crystal	space group	system	method	remark	result
YCu6O8	Pm-3	-	ML-r2SCAN+U	-	maximum local magnetic moment 0.61 μB
Y3In7	Cmmm	-	ML-r²SCAN	-	imaginary part of the interband dielectric function at 2 eV 25.2
Sr5Ga4Ge2SeN4O12	P2_12_12_1	-	ML-r²SCAN	-	average sound velocity 3.52 km/s
BaMo4O8(PO4)2	I-42m	In on the Mo site	ML-HSE	further charges may be stable	donor ionization energy (1+/0) 2.36 eV
Pt2TeS3	C2/m	-	ML-r2SCAN+rVV10	-	single-crystal elastic constant C44 34.1 GPa
Cs4Rb2SbP	P-6m2	-	ML-r2SCAN with spin–orbit coupling	-	SOC-induced conduction-band spin splitting 0.0 meV
YSb5O12	R-3m	-	ML-r²SCAN	-	width of the widest forbidden frequency range between phonon bands 61 cm^-1
Ru2Ir3	Pm	-	ML-r²SCAN	-	single-crystal elastic constant C11 630 GPa
Th8Ga3SiGe12Rh16	C2	-	ML-r²SCAN	-	average volume per atom 18.1 Å3/atom
Mg2Ni3Ag	P6_3/mmc	-	ML-r²SCAN	-	single-crystal elastic constant C44 42.8 GPa
AuInTe2	R-3m	-	ML-r²SCAN	-	single-crystal elastic constant C11 56 GPa
PdTiOS2	C2/m	-	ML-r²SCAN	-	product of resistivity and mean free path 52.9 ×10⁻¹⁶ Ω m²
Pd2CaGe6	P-3m1	-	ML-r²SCAN	-	real part of the relative permittivity at 633 nm -1.9
Pm-3n V3Sb(100) on Fd-3m YNi2(111), fit 3	-	-	ML-r2SCAN+rVV10	-	minimum atom–atom distance between film and substrate 2.35 Å
La4Mn	I4/m	-	ML-r²SCAN	-	R(633 nm) 64.9 %
Sr3V(BO3)3	R-3	-	ML-r2SCAN+U	-	magnetization 0.123 T